Estimates for ideal, clean interfaces

formula & functional & remark & work of separation [J/m²] \\
\hline
Nb$_{3}$Te(100) [Pm-3n] grown on zirconia(110) [Fm-3m] & estimated r2SCAN+rVV10 & this method failed a lab check: work of separation & 2.6 \\
AgScSe$_{2}$(10-12) [P-3m1] grown on zinc silicon nitride (100) [Pna2$_{1}$] & estimated r2SCAN+rVV10 & - & 0.97 \\
P-6m2 WC(11-20) on Fd-3m MgAl2O4(111) & estimated r2SCAN+rVV10 & this method failed a lab check: work of separation & 2.97 \\
AuSn$_{4}$(010) [Ccce] grown on tantalum monoboride (010) [Cmcm] & estimated r2SCAN+rVV10 & - & 2.89 \\
ThIr$_{5}$(0001) [P6/mmm] grown on indium fluoride (0001) [R-3c] & estimated r2SCAN+rVV10 & this method failed a lab check: work of separation & 1.78 \\
tantalum carbide (001) with a palladium(001) overlayer & estimated r2SCAN+rVV10 & this method has passed no lab check, and failed one on pairs that react & 3.32 \\
manganese antimonide (10-10) [P6$_{3}$/mmc] grown on Ti$_{8}$Se$_{3}$(20-1) [C2/m] & estimated r2SCAN+rVV10 & - & 2.84 \\
ScRh$_{3}$(100) [Pm-3m] grown on rubidium azide (001) [I4/mcm] & estimated r2SCAN+rVV10 & this method failed a lab check: work of separation & 1.25 \\